Machine-learning estimates, not calculations

Calculations on Nb$_{5}$Si$_{3}$(100) on a hexagonal GaN(10$\bar{1}$0) substrate with ML-r2SCAN+rVV10 (remark: this method failed a lab check: work of separation) yield a W$_{sep}$ of 2.66 J/m2. With ML-r2SCAN+rVV10, we obtain for TaAs$_{2}$(10$\bar{1}$) on a TaRu(101) substrate a W$_{sep}$ of 2.69 J/m2.